Within ML-r2SCAN+rVV10 with HSE06 band edges, Pnma Sr2Sn(100) on P63mc BeO(10-10) is found to have a VBM of Sr$_{2}$Sn relative to BeO of 5.91 eV.
a film of cubic Rb$_{3}$AuO(110) on cubic CsAu(110) was studied in ML-r2SCAN+rVV10 with HSE06 band edges, where its VBM of Rb$_{3}$AuO relative to CsAu equals -0.09 eV.
Within ML-r2SCAN+rVV10 with HSE06 band edges, a film of orthorhombic Rb$_{2}$S$_{5}$(001) on hexagonal InGaO$_{3}$(10$\bar{1}$2) is found to have a VBM of Rb$_{2}$S$_{5}$ relative to InGaO$_{3}$ of 2.28 eV.
a film of cubic SrO(100) on cubic Ag$_{2}$MoO$_{4}$(110), coincidence cell 2 was studied in ML-r2SCAN+rVV10 with HSE06 band edges, where its VBM of SrO relative to Ag$_{2}$MoO$_{4}$ equals 0.27 eV.
a film of SiO$_{2}$(110) [I$\bar{4}$2d] on orthorhombic KCuO$_{2}$(010) was studied in ML-r2SCAN+rVV10 with HSE06 band edges, where its VBM of SiO$_{2}$ relative to KCuO$_{2}$ equals -3.87 eV.
a film of cubic BaTe(100) on tetragonal SnO$_{2}$(100), coincidence cell 2 was studied in ML-r2SCAN+rVV10 with HSE06 band edges, where its VBM of BaTe relative to SnO$_{2}$ equals 2.76 eV.
P-3m1 ZrS2(0001) on R-3m Ba3Nb2O8(01-12) was studied in ML-r2SCAN+rVV10 with HSE06 band edges, where its VBM of ZrS$_{2}$ relative to Ba$_{3}$Nb$_{2}$O$_{8}$ equals 0.60 eV.
Within ML-r2SCAN+rVV10 with HSE06 band edges, a film of hexagonal BeO(11$\bar{2}$0) on tetragonal CdSnP$_{2}$(100) is found to have a VBM of BeO relative to CdSnP$_{2}$ of -3.35 eV.
Fm-3m Mg2Si(110) on R3c BiFeO3(11-20) was studied in ML-r2SCAN+rVV10 with HSE06 band edges, where its VBM of Mg$_{2}$Si relative to BiFeO$_{3}$ equals 2.44 eV.
Within ML-r2SCAN+rVV10 with HSE06 band edges, Imma NiFe2O4(100) [spinel (110)] on Cmcm InVO4(011) is found to have a VBM of NiFe$_{2}$O$_{4}$ relative to InVO$_{4}$ of 1.77 eV.
a film of orthorhombic GeSe(100) on rhombohedral RbDyS$_{2}$(11$\bar{2}$0) was studied in ML-r2SCAN+rVV10 with HSE06 band edges (remark: 4f levels left out), where its VBM of GeSe relative to RbDyS$_{2}$ equals 1.34 eV.
Fddd SrN6(001) on I4/mmm XeF2(101) was studied in ML-r2SCAN+rVV10 with HSE06 band edges, where its VBM of SrN$_{6}$ relative to XeF$_{2}$ equals 1.44 eV.
Within ML-r2SCAN+rVV10 with HSE06 band edges, a film of P-AuBr(001) on rhombohedral BaTiO$_{3}$(11$\bar{2}$0), coincidence cell 2 is found to have a VBM of AuBr relative to BaTiO$_{3}$ of 1.11 eV.
a film of cubic LuNiSb(110) on cubic HfO$_{2}$(110), coincidence cell 2 was studied in ML-r2SCAN+rVV10 with HSE06 band edges, where its VBM of LuNiSb relative to HfO$_{2}$ equals 4.15 eV.
Within ML-r2SCAN+rVV10 with HSE06 band edges, a film of tetragonal Bi$_{2}$O$_{2}$Se(103) on cubic GaAs(100) is found to have a VBM of Bi$_{2}$O$_{2}$Se relative to GaAs of -1.16 eV.
P-3m1 SnS2(0001) on Pn-3m Cu2O(110), fit 2 was studied in ML-r2SCAN+rVV10 with HSE06 band edges, where its VBM of SnS$_{2}$ relative to Cu$_{2}$O equals -1.24 eV.
Pnnm InS(100) on P-3m1 Pr2O2S(0001), fit 2 was studied in ML-r2SCAN+rVV10 with HSE06 band edges (remark: 4f levels left out), where its VBM of InS relative to Pr$_{2}$O$_{2}$S equals -0.84 eV.
a film of wurtzite-stannite Cu$_{2}$MgSiS$_{4}$(010) on cubic Si(100) was studied in ML-r2SCAN+rVV10 with HSE06 band edges, where its VBM of Cu$_{2}$MgSiS$_{4}$ relative to Si equals -1.01 eV.
P63/mmc MoSe2(0001) on I-42d CuInSe2(110) was studied in ML-r2SCAN+rVV10 with HSE06 band edges, where its VBM of MoSe$_{2}$ relative to CuInSe$_{2}$ equals 0.08 eV.
Within ML-r2SCAN+rVV10 with HSE06 band edges, a film of cubic Mg$_{2}$Sn(111) on hexagonal LiO(0001) is found to have a VBM of Mg$_{2}$Sn relative to LiO of 2.49 eV.
Within ML-r2SCAN+rVV10 with HSE06 band edges, a film of corundum-type Cr$_{2}$O$_{3}$(01$\bar{1}$2) on orthorhombic PdF$_{4}$(100) is found to have a VBM of Cr$_{2}$O$_{3}$ relative to PdF$_{4}$ of 0.15 eV.
Within ML-r2SCAN+rVV10 with HSE06 band edges, Pa-3 ZnSe2(100) on F-43m CdS(100) is found to have a VBM of ZnSe$_{2}$ relative to CdS of 1.08 eV.
Pnma Ca2Ge(100) on P63/mmc BaAgSb(10-10), fit 2 was studied in ML-r2SCAN+rVV10 with HSE06 band edges, where its VBM of Ca$_{2}$Ge relative to BaAgSb equals -0.10 eV.
R-3m NaLuS2(10-14) on Pm-3m Rb3AuO(110), fit 2 was studied in ML-r2SCAN+rVV10 with HSE06 band edges, where its VBM of NaLuS$_{2}$ relative to Rb$_{3}$AuO equals -1.21 eV.